## GaPt2Ta3 (space group P4/mmm)
ML-r²SCAN results
resistivity times mean free path: 10.7 ×10⁻¹⁶ Ω m²